These calculated values have been blurred a little, so none is exact

Compound & System & Functional & Binding energy E$_b$ (positive means attraction) for N$_\text{C}^{+}$ + P$_\text{Si}^{+}$ + 2 e⁻ ⇌ (N$_\text{C}$–P$_\text{Si}$)$^{0}$ [eV] \\
\hline
4H-SiC & (P$_\text{Si}$ + N$_\text{C}$) complex & approximate HSE06 & 0.91 \\